Tl$_2$ScNpO$_6$ (space group Fm$\bar{3}$m)
functional: ML-r²SCAN
mean electron mass: 15.0 m_e